Estimates, from a fitted model

# ML-estimated highest phonon frequency [wavenumbers]; ML-estimated Debye temperature [K]
Mn₃C₁₇Cl₃O₁₇ is 1958 288
YbCo3 is 264 256
Ga5C3N is 891 498
Mn0.97Ba0.03Sb2O4 is 702 254
BrNdO4W is 869 264
CuNa(SO₄)₂ is 1286 377
Ti₀.₀₉₆₅Al₀.₀₄₁Si₀.₈₆₈₅H₀.₀₁₇O₂ is 1281 623
Nd0.2Sm1.8Ir2O7 is 665 396
CaAl₃ is 325 462
orthorhombic RbGeNO (Pnma, No. 62) is 970 338
Rb₂Al₂Br₇ is 426 118
SiRu₉O₂₀ is 824 555
CsAuO2 is 665 142
hexagonal KCaSiO₃F (P6̄m2, No. 187) is 1012 478
MnCoBi₂O₆ is 643 313
Li6SnS9P2Se is 599 295